{"compound": "non-crystalline W58B42", "method": "ML-r2SCAN", "remark": "a learned potential made the glass; the modulus is about 15% above a fully relaxed glass's", "Young's modulus [GPa]": 307}
{"compound": "non-crystalline (SiO2)0.83(MgO)0.17", "method": "ML-r2SCAN+rVV10", "remark": "a learned potential made the glass", "Young's modulus [GPa]": 72}
{"compound": "non-crystalline Ge11Sb33Se50S6", "method": "ML-r2SCAN+rVV10", "remark": "a learned potential made the glass", "Young's modulus [GPa]": 19}
{"compound": "a-Co58Al23Hf8P11", "method": "ML-r2SCAN", "remark": "a learned potential made the glass; the modulus is about 15% above a fully relaxed glass's", "Young's modulus [GPa]": 162}